Estimates, from a fitted model

ML-estimated band gap [eV]:
AsSbTeSe₂ | 0.60
NbBaF₇ | 6.38
PBrCl₈O | 2.91
Pna21 Na2Pb1.2Sn0.8Se5 | 1.54
Ba2InLaSe5 | 2.31
W₄Nd₂O₁₅ | 3.82
CuSrSe₂ | 0.98
Na2Fe2Mo3O12 | 1.89